O6TeW (space group No. 148)
functional: ML-r²SCAN+U
low-frequency dielectric constant: 44

Ba6ErFe(BO3)6 (space group R-3)
functional: ML-r²SCAN+U and HSE06
low-frequency dielectric constant: 12

Li8PtO6 (lithium platinum oxide) (space group No. 148)
functional: ML-r²SCAN
low-frequency dielectric constant: 10

C6H5BrN2O (space group P21/c)
functional: ML-r²SCAN and r²SCAN+rVV10
low-frequency dielectric constant: 4.3

LuZn3Hf3F21 (lutetium zinc hafnium fluoride) (space group No. 36)
functional: ML-PBE0
low-frequency dielectric constant: 7

Ca3LaTa2O12 (space group R3)
functional: ML-r²SCAN+U, with HSE06's ε∞
low-frequency dielectric constant: 17

BaPb2HgF8 (barium lead mercury fluoride) (space group No. 47)
functional: ML-PBE0
low-frequency dielectric constant: 24

PaSbSe4 (space group No. 15)
functional: ML-r²SCAN, with HSE06's ε∞
low-frequency dielectric constant: 29